Estimates, from a fitted model

# ML-estimated fundamental gap [electron volts]; ML-estimated formation enthalpy [eV atom⁻¹]; ML-estimated highest phonon frequency [cm⁻¹]; ML-estimated bulk modulus [gigapascals]
CuGa0.45In0.55Se2: 1.26, -0.55, 240, 60
Ti0.9Al0.1O2: 3.27, -3.27, 850, 200
CdSb2.76P1.24: 0.47, -0.04, 300, 46
Cs4SnPb3F12: 4.08, -2.62, 430, 29
NiLi2Ge3S8: 2.20, -0.70, 480, 34
NaNb2S16Sc8Ta: 1.00, -1.86, 410, 80
CoCs3O3: 1.55, -1.47, 650, 26
Y4CrPO9 [Aea2, #41]: 2.80, -3.45, 890, 140
Ru2Ce5Cl3O9 [Pbcm, #57]: 1.92, -2.98, 660, 100
Al0.97Ga0.03SiSe: 1.93, -0.71, 500, 35
YTl3Se3: 1.19, -0.98, 180, 28
Cs2Hg0.98Co0.02Cl4: 3.66, -1.69, 280, 12
Ge0.99Ga0.01Te: 0.67, -0.22, 130, 37
GdV2Ir0.04Bi0.96O8: 2.59, -2.54, 890, 110
CsDy3SiS7: 2.92, -1.93, 540, 53
Cu1.92Mn0.98Ge0.18Si0.4845Zr0.3655Se4: 1.61, -0.62, 410, 61
TlH0.68Br0.32: 1.88, -0.12, 930, 24
AgSm2CsSe4 [Cmcm, #63]: 1.72, -1.68, 190, 42
SnSrLi2Se4: 2.25, -1.28, 340, 32
WNiBa2Se6: 0.56, -1.12, 290, 49
Zn0.93Hg0.07Se: 2.16, -0.80, 230, 62
Sc0.04Fe0.96Se: 0.82, -0.42, 280, 32
DyZnPS: 1.86, -1.46, 340, 77
Mn2K3Te3S2: 1.31, -0.97, 310, 25
Ba1.5Fe0.5Cu3EuO7: 1.21, -1.93, 640, 110
Li2MnAs2O6: 3.55, -1.88, 890, 61
Mg0.97Fe0.03AgSb: 0.44, -0.26, 200, 55
InRb3P2 [P-1, #2]: 1.24, -0.50, 290, 20
AsH3O4: 5.61, -1.19, 2800, 24
FeYbSi2O7: 2.93, -3.01, 1100, 140
ErRh3O4.5S1.5: 1.33, -1.61, 640, 170
SrZn0.06Hg0.94GeSe4: 2.33, -0.89, 300, 36